Machine-learning estimates, not calculations

P6/mmm BaAg5(10-10) on P-62m TaN(11-20)
functional: estimated r²SCAN+rVV10
work of separation per unit area: 1.8 J m-2

Sr(111) on ReO3(110)
functional: estimated r²SCAN+rVV10
remark: this method has passed no lab check, and failed one on pairs that react
interface separation energy: 2.6 J m-2

film of ScRh3(100) on Na2S(111)
functional: estimated r²SCAN+rVV10
remark: this method failed a lab check: work of separation
work of separation per unit area: 0.8 J m-2

film of CuAu(001) on KO(110)
functional: estimated r²SCAN+rVV10
remark: this method failed a lab check: work of separation
work of separation per unit area: 1 J m-2

Fm-3m Ag(110) on Pm-3n W(110)
functional: estimated r²SCAN+rVV10
work of separation per unit area: 3.2 J m-2

film of HfSi(210) on Mo(100)
functional: estimated r²SCAN+rVV10
work of separation per unit area: 3.9 J m-2

film of PtS(101) on RbDyO2(10-11)
functional: estimated r²SCAN+rVV10
work of separation per unit area: 0.9 J m-2

I4/mmm Sr4As2O(001) on P63/mmc InSe(0001)
functional: estimated r²SCAN+rVV10
work of separation per unit area: 0.4 J m-2